Values estimated by a neural network for possibly hypothetical materials (not first-principles results).

ML-r2SCAN with HSE06's shift gives amorphous Mo57Si43 oxide (remark: a learned potential made the glass; this method failed a lab check) an estimated Tauc gap of 4.16 eV.

ML-r2SCAN with HSE06's shift predicts that glassy Se₀.₅₅As₀.₂₃Ge₀.₂₂ (remark: a learned potential made the glass; this method failed a lab check) has an estimated Tauc gap of 1.46 eV.

ML-r2SCAN with HSE06's shift gives glassy In₀.₇₆W₀.₁₄Nb₀.₁Ox (remark: a learned potential made the glass; this method failed a lab check) an estimated Tauc gap of 3.32 eV.

ML-r2SCAN with HSE06's shift gives glassy Sr₀.₅₇Si₀.₂₂Zr₀.₁₁La₀.₁O₁.₃₈ (remark: a learned potential made the glass; this method failed a lab check) an estimated Tauc gap of 5.19 eV.

ML-r2SCAN with HSE06's shift predicts that amorphous As14Ge28Te58 (remark: a learned potential made the glass; this method failed a lab check) has an estimated Tauc gap of 0.57 eV.

ML-r2SCAN with HSE06's shift predicts that glassy Se₀.₄₈Ag₀.₃₆In₀.₁₆ (remark: a learned potential made the glass; this method failed a lab check) has an estimated Tauc gap of 0.95 eV.

ML-r2SCAN with HSE06's shift predicts that glassy Sb₀.₄₂Te₀.₂₅Se₀.₁₉P₀.₁₄ (remark: a learned potential made the glass; this method failed a lab check) has an estimated Tauc gap of 0.63 eV.

ML-r2SCAN with HSE06's shift predicts that glassy Si₀.₃₄Ti₀.₃Hf₀.₂₁Ca₀.₁₅O₁.₈₅ (remark: a learned potential made the glass; this method failed a lab check) has an estimated Tauc gap of 4.50 eV.